Compound & Symmetry & System & Functional & Remark & Result \\
\hline
single-layer PtSe$_{2}$ on a TiC(100) electrode & - & - & ML-r2SCAN+rVV10 with HSE06 band edges & this method failed a lab check & n-type Schottky barrier 0.65 eV \\
amorphous Ta54Si28Al12La6 oxide & - & - & ML-r2SCAN & a learned potential made the glass & energy of formation per atom -3.01 eV per atom \\
Cr3PdSe4S4 & P-6m2 & - & ML-r2SCAN+rVV10 & - & estimated E$_{gap}$ 0.00 eV \\
K2HfTe3 & C2/m & neutral K vacancy, K-rich & ML-r2SCAN+rVV10 & - & defect formation enthalpy ΔH$_{f}$ 2.65 eV \\
β-Ga$_{2}$O$_{3}$/β-(Al$_{x}$Ga$_{1-x}$)$_{2}$O$_{3}$ (x = 0.625) heterojunction (substrate: β-Ga$_{2}$O$_{3}$(001)) & - & - & an ML model of a dielectric-dependent hybrid + SOC & this method failed a lab check & conduction band lineup (second layer measured from the first layer) 1.09 eV \\
film of NiB(110) on MgAl$_{2}$O$_{4}$(110) & - & - & ML-r2SCAN+rVV10 with HSE06 band edges & this method failed a lab check & n-type Schottky barrier 3.52 eV \\
SrSn$_{x}$Ti$_{1-x}$O$_{3}$ (x = 0.25)/La$_{0.5}$Y$_{0.5}$Al$_{0.5}$Sc$_{0.5}$O$_{3}$ heterojunction (substrate: LaSc$_{0.5}$In$_{0.5}$O$_{3}$(001)) & - & - & an ML model of a dielectric-dependent hybrid + SOC & this method failed a lab check & valence band lineup (first layer measured from the second layer) 0.19 eV \\
film of TaN(10$\bar{1}$0) [P$\bar{6}$2m] on BeSe(111)A & - & - & ML-r2SCAN+rVV10 with HSE06 band edges & this method failed a lab check & n-type Schottky barrier 1.52 eV \\
AlZrMnNi$_{3}$(10$\bar{1}$1) & No. 160 & - & ML-r2SCAN & - & E$_{ad}$ of H using r²SCAN -0.90 eV \\
K$_{x}$Na$_{1-x}$TaO$_{3}$ (x = 0.5)/BaSn$_{x}$Ti$_{1-x}$O$_{3}$ (x = 0.25) heterojunction (substrate: SrZrO$_{3}$(001)) & - & - & an ML model of a dielectric-dependent hybrid + SOC & this method failed a lab check & conduction band lineup (second layer measured from the first layer) -0.24 eV \\
Ga$_{0.5}$Zn$_{0.5}$Te$_{0.91}$N$_{0.23}$ in contact with 4H-SiC & - & - & ML-r2SCAN with hybrid band edges & a learned potential made the glass; this method failed a lab check & conduction band lineup (insulator measured from the semiconductor) 0.21 eV \\
amorphous Si$_{63}$N$_{37}$ (at.%, density 2.550 g/cm³) & - & - & ML-r2SCAN & a learned potential made the glass & static dielectric constant ε$_{0}$ 12.4 \\
AuBa$_6$N$_3$ & P4/mmm & - & ML-r2SCAN & - & room-temperature resistivity 126 μΩ-cm \\
BiHgI$_{2}$ & No. 164 & temperature: 300 & ML-r2SCAN+rVV10 & - & r2SCAN-BTE orientationally averaged lattice thermal conductivity at 300 K in the isotopically pure limit 0.54 W m⁻¹ K⁻¹ \\
Ge$_{5}$As$_{3}$ & No. 178 & - & ML-r2SCAN & - & formation energy from the elements 0.08 eV per atom \\
LiCuVF$_{6}$ & No. 15 & - & ML-HSE06 & - & estimated E$_{gap}$ 2.95 eV \\
F$_8$RuSr$_2$ & C2/m & - & ML-r2SCAN & without LO-TO splitting & top zone-centre optical mode 638 cm⁻¹ \\
amorphous P$_{16}$Te$_{10}$Se$_{74}$ & - & - & ML-r2SCAN with HSE06's shift & a learned potential made the glass; this method failed a lab check & estimated optical gap E$_{opt}$ from Tauc extrapolation 1.24 eV \\
hexagonal GaN(0001)A/SnWO$_{4}$(010) junction & - & - & ML-r2SCAN+rVV10 with HSE06 band edges & - & valence band lineup (film measured from the substrate) -1.19 eV \\
film of ZrNi on CdTe(001) & - & - & ML-r2SCAN with HSE06 band edges & this method failed a lab check & n-type Schottky barrier 0.38 eV \\
Sc$_{4}$Si$_{5}$Se$_{9}$S$_{3}$ & No. 146 & - & ML-r2SCAN & without LO-TO splitting & top zone-centre optical mode 542 cm⁻¹ \\
film of V$_{3}$B$_{2}$ on Si(110) & - & - & ML-r2SCAN with HSE06 band edges & this method failed a lab check & n-type Schottky barrier 0.49 eV \\
LiBi(SO$_{4}$)$_{2}$ & No. 111 & - & ML-r2SCAN & - & formation energy from the elements -1.60 eV per atom \\
MnCoIrSi & No. 5 & - & ML-r2SCAN & - & free-carrier plasma frequency 2.74 eV \\
Ge$_{2}$Bi$_{2}$O$_{7}$ & No. 28 & neutral missing oxygen atom (v$_\text{O}$), at the O-rich extreme & ML-r2SCAN & - & defect formation enthalpy ΔH$_{f}$ 2.91 eV \\
SrErS2 & R-3m & (11-20) surface & ML-RPBE & - & E$_{ads}$ of CO (RPBE) -0.66 eV \\
Ba$_{2}$InSbO$_{6}$ & No. 43 & - & ML-r2SCAN & without LO-TO splitting & top zone-centre optical mode 742 cm⁻¹ \\
CuBeSe$_{2}$ & No. 122 & - & ML-r2SCAN & - & K$_{0}$ 76 GPa \\
ZrZnIn & No. 194 & - & ML-r2SCAN & - & room-temperature resistivity 25.9 μΩ-cm \\
Ni$_{16}$ZrSi$_{15}$O$_{48}$ & No. 1 & - & ML-r2SCAN+U & - & estimated E$_{gap}$ 3.66 eV \\
Rh$_{6}$AuIr$_{5}$(010) & No. 65 & - & ML-RPBE & - & ΔE_O (RPBE) 1.20 eV \\
ZnSnP$_{2}$(110)/LiF(100) junction & - & - & ML-r2SCAN+rVV10 with HSE06 band edges & - & valence band lineup (film measured from the substrate) 4.76 eV \\